Zr6Ti4Al8Co3 (Pbcm) by ML-DFT (r2SCAN) → electrical resistivity times electron MFP 36.8 ×10⁻¹⁶ Ω m²
BiNiIn₃ (P4̄) by ML-r²SCAN+rVV10 → electrical resistivity times electron MFP 18.9 ×10⁻¹⁶ Ω m²
Pd₅CuTi₆ (C2/m) by ML-DFT (r2SCAN) → electrical resistivity times electron MFP 11.4 ×10⁻¹⁶ Ω m²
Cu₃NiBa₄ (Pmm2) by ML-DFT (r2SCAN) → electrical resistivity times electron MFP 24.2 ×10⁻¹⁶ Ω m²
Mg2Ag9Zn (P4/mmm) by ML-DFT (r2SCAN) → electrical resistivity times electron MFP 9.8 ×10⁻¹⁶ Ω m²
LaNbB₂ (Pnma) by ML-DFT (r2SCAN) → electrical resistivity times electron MFP 24.4 ×10⁻¹⁶ Ω m²
GaNiHo₄ (P2₁/m) by ML-DFT (r2SCAN) → electrical resistivity times electron MFP 30.5 ×10⁻¹⁶ Ω m²
CoMn₂Sb (Imm2) by ML-DFT (r2SCAN) → electrical resistivity times electron MFP 23.4 ×10⁻¹⁶ Ω m²